A fitted model's guesses for materials that may not exist (not calculations)

[ML-r2SCAN+rVV10] amorphous 73.4ZnO·16.5In2O3·10.1Ga2O3 (remark: a learned potential made the glass): formation energy = -1.7 eV/atom
[ML-DFT-r2SCAN] Fe61Zr19P15Co5 metallic glass (remark: a learned potential made the glass): formation energy = -0.2 eV/atom
[ML-r2SCAN+rVV10] amorphous Zr57Ti18Se17Ba8 oxide (remark: a learned potential made the glass): formation energy = -3.2 eV/atom
[ML-r2SCAN+rVV10] amorphous As65Y21Al14 oxynitride with 40% N (remark: a learned potential made the glass): formation energy = -1.7 eV/atom
[ML-r2SCAN+rVV10] amorphous 70.9Al2O3-20.5TiO2-8.5SnO2 (mol%) (remark: a learned potential made the glass): formation energy = -3.2 eV/atom
[ML-r2SCAN+rVV10] amorphous 86TiO2·14SiO2 (remark: a learned potential made the glass): formation energy = -3.2 eV/atom
[ML-r2SCAN+rVV10] amorphous Al50Hf27Y23 oxide (remark: a learned potential made the glass): formation energy = -3.5 eV/atom
[ML-r2SCAN+rVV10] amorphous Al32Zn31In29Sn8 oxide (remark: a learned potential made the glass): formation energy = -2.2 eV/atom
[ML-r2SCAN+rVV10] amorphous Zr48La29Al23 oxide (remark: a learned potential made the glass): formation energy = -3.6 eV/atom
[ML-r2SCAN+rVV10] amorphous 27.4Sc2O3-53.5HfO2-19.1SiO2 (mol%) (remark: a learned potential made the glass): formation energy = -3.6 eV/atom
[ML-r2SCAN+rVV10] amorphous Ge10S73Se17 (remark: a learned potential made the glass): formation energy = 0.0 eV/atom
[ML-DFT-r2SCAN] amorphous Te76Y24 (remark: a learned potential made the glass): formation energy = -0.6 eV/atom
[ML-DFT-r2SCAN] Co63Fe21B16 metallic glass (remark: a learned potential made the glass): formation energy = 0.0 eV/atom
[ML-DFT-r2SCAN] Fe51B24Co25 metallic glass (remark: a learned potential made the glass): formation energy = 0.0 eV/atom
[ML-DFT-r2SCAN] Fe87Bi13 metallic glass (remark: a learned potential made the glass): formation energy = 0.2 eV/atom
[ML-r2SCAN+rVV10] a-As9Te52Se39 (remark: a learned potential made the glass): formation energy = 0.1 eV/atom
[ML-r2SCAN+rVV10] amorphous Ta46Ge40Al14 oxide (remark: a learned potential made the glass): formation energy = -2.5 eV/atom
[ML-r2SCAN+rVV10] amorphous 79SiO2-21MgO (mol%) (remark: a learned potential made the glass): formation energy = -3.0 eV/atom
[ML-r2SCAN+rVV10] a-Sb25Ge18Se27Te30 (remark: a learned potential made the glass): formation energy = -0.1 eV/atom
[ML-r2SCAN+rVV10] a-Hf0.52Zr0.26Mg0.22O0.712N0.712 (remark: a learned potential made the glass): formation energy = -2.5 eV/atom
[ML-r2SCAN+rVV10] amorphous 70.1ZrO2-29.9Nb2O5 (mol%) (remark: a learned potential made the glass): formation energy = -3.3 eV/atom
[ML-r2SCAN+rVV10] a-Al0.68Si0.18Hf0.14O0.664N0.664 (remark: a learned potential made the glass): formation energy = -2.2 eV/atom
[ML-r2SCAN+rVV10] amorphous 65TiO2·35SiO2 (remark: a learned potential made the glass): formation energy = -3.2 eV/atom
[ML-r2SCAN+rVV10] a-As22Zr29Ga15Se34 (remark: a learned potential made the glass): formation energy = -0.8 eV/atom